Machine-learning estimates, not calculations

crystal	theory	remark	result
V (110) deposited on BaSO4 (100) (baryte type)	ML-predicted r2SCAN+rVV10	this method failed a lab check: a work of adhesion's change between two substrates	ideal work of separation (W_sep) 0.97 J/m2
PtIn2 (111) (Fm-3m)/ScRh3 (110) (Pm-3m)	ML-predicted r2SCAN+rVV10	-	separation work 3.17 J/m2
BaAgP (10-10) (P6_3/mmc)/ZnSe2 (100) (Pa-3)	ML-predicted r2SCAN+rVV10	-	separation work 0.87 J/m2
AgMg (110) deposited on MgB2 (10−11) (aluminium diboride type)	ML-predicted r2SCAN+rVV10	this method has passed no lab check, and failed one on pairs that react	ideal work of separation (W_sep) 1.81 J/m2